Machine-learning estimates, not calculations

orthorhombic Cr3C2(100)/fluorite CaF2(110) | ML-estimated r²SCAN+rVV10 (remark: this method failed a lab check: work of separation) | work of separation: 1.25 J/m²
P4/mbm Nb3B2(100) on C2 Ni5Ge3(100) | ML-estimated r²SCAN+rVV10 | work of separation: 4.42 J/m²
Pnma Ni2Si(101) on Pnma PtSi(100) | ML-estimated r²SCAN+rVV10 | work of separation: 3.33 J/m²
chalcopyrite CuAlTe2(110)/orthorhombic BaMgF4(010) | ML-estimated r²SCAN+rVV10 | work of separation: 0.52 J/m²